Estimates for ideal, clean interfaces

ML-estimated r²SCAN+rVV10 predicts that orthorhombic TiSi (001) on delafossite PtCoO₂ (0001) has a work of separation of 5.8 J/m^2.
ML-estimated r²SCAN+rVV10 predicts that cubic Laves phase LuIr₂ (110) on monoclinic Ga₂Se₃ (010) (remark: this method failed a lab check: work of separation) has a work of separation of 2.3 J/m^2.
ML-estimated r²SCAN+rVV10 gives body-centered cubic K (110) on body-centered cubic Mo (111) a work of separation of 1.1 J/m^2.
ML-estimated r²SCAN+rVV10 predicts that 3C-Ag (111) on rhombohedral CaPdF₆ (112̄0) (remark: this method failed a lab check: work of separation) has a work of separation of 1.2 J/m^2.
ML-estimated r²SCAN+rVV10 gives monoclinic CoGe (001) on cubic Ca (111) a work of separation of 2.7 J/m^2.
ML-estimated r²SCAN+rVV10 gives B1 NdTe (100) on CsCl-type TiTc (110) a work of separation of 2.4 J/m^2.
ML-estimated r²SCAN+rVV10 predicts that CsCl-type TiRe (111) on cubic FeNi₃ (111) has a work of separation of 4.7 J/m^2.
ML-estimated r²SCAN+rVV10 gives rutile-type RuO₂ (110) on rhombohedral Ni₃C (101̄4) a work of separation of 2.6 J/m^2.
ML-estimated r²SCAN+rVV10 gives Pm-3m K3AuO(100) on Pna21 CdP2(010) a work of separation of 1.5 J/m^2.
ML-estimated r²SCAN+rVV10 gives Au (001) on a C54-type TiSi₂ (010) substrate (remark: this method has passed no lab check, and failed one on pairs that react) a work of separation of 2.7 J/m^2.
ML-estimated r²SCAN+rVV10 predicts that P63/mmc TiSe(10-10) on P-3m1 AgScSe2(10-14) (remark: this method failed a lab check: work of separation) has a work of separation of 0.6 J/m^2.
ML-estimated r²SCAN+rVV10 gives cubic YH₂ (111) on tetragonal MgF₂ (110) (remark: this method failed a lab check: work of separation) a work of separation of 0.6 J/m^2.